Estimates for ideal, clean interfaces

Calculations on Fm-3m SrF2(110) with a Pm-3m ScPt3(111) overlayer with ML-predicted r²SCAN+rVV10 (remark: this method failed a lab check: work of separation) yield an ideal work of separation of 0.9 J m⁻².
With ML-predicted r²SCAN+rVV10, we obtain for Imma Zn2SnO4(100) [spinel (110)] with a Fm-3m ZrO2(110) overlayer an ideal work of separation of 1.92 J m⁻².
With ML-predicted r²SCAN+rVV10, we obtain for Pm-3m BaSnO3(110) with a Fm-3m Co2MnAl(100) overlayer (remark: this method failed a lab check: work of separation) an ideal work of separation of 2.63 J m⁻².
With ML-predicted r²SCAN+rVV10, we obtain for C2 Ni5Ge3(100) on P-3m1 Co2AlSi2(11-20) an ideal work of separation of 3.27 J m⁻².
With ML-predicted r²SCAN+rVV10, we obtain for P-3m1 La2O3(0001) with a P-3m1 Zr5Te6(11-20) overlayer (remark: this method failed a lab check: work of separation) an ideal work of separation of 1.56 J m⁻².
Calculations on Fm-3m ScB12(111) with a P6_3/mcm Nb5N6(0001) overlayer with ML-predicted r²SCAN+rVV10 yield an ideal work of separation of 3.62 J m⁻².
With ML-predicted r²SCAN+rVV10, we obtain for I4/mcm CuAl2(101) with a P6/mmm YB2(10-11) overlayer an ideal work of separation of 2.68 J m⁻².
With ML-predicted r²SCAN+rVV10, we obtain for Cmc2_1 Bi2GeO5(100) with a Pm-3n Mo3Ge(100) overlayer (remark: this method failed a lab check: work of separation) an ideal work of separation of 2.76 J m⁻².
With ML-predicted r²SCAN+rVV10, we obtain for Cmc2_1 SrBi2Ta2O9(100) with a Cmcm ZrGe2(010) overlayer (remark: this method failed a lab check: work of separation) an ideal work of separation of 2.52 J m⁻².
With ML-predicted r²SCAN+rVV10, we obtain for P6_3/mmc Co(10-10) with an I4/m Ta4N5(001) overlayer an ideal work of separation of 2.76 J m⁻².
Calculations on Pm-3m LaZn(100) with a P4/mmm MnIr(101) overlayer with ML-predicted r²SCAN+rVV10 yield an ideal work of separation of 3.1 J m⁻².
With ML-predicted r²SCAN+rVV10, we obtain for P6_3/mmc WSe2(0001) with a R-3m MgB9N(0001) overlayer an ideal work of separation of 0.44 J m⁻².
Calculations on R-3 ScCl3(0001) with a P-4m2 CdZnTe2(100) [zincblende (110)] overlayer with ML-predicted r²SCAN+rVV10 yield an ideal work of separation of 0.16 J m⁻².
Calculations on Pnnm FeSe2(101) with a P4/nmm ThOSe(001) overlayer with ML-predicted r²SCAN+rVV10 yield an ideal work of separation of 1.11 J m⁻².
With ML-predicted r²SCAN+rVV10, we obtain for I4/mcm Ta5Si3(101) with a Pm-3m SrTl(111) overlayer an ideal work of separation of 2.12 J m⁻².
Calculations on Pm-3m Ti3InN(100) with a Fm-3m NbN(100) overlayer with ML-predicted r²SCAN+rVV10 yield an ideal work of separation of 2.94 J m⁻².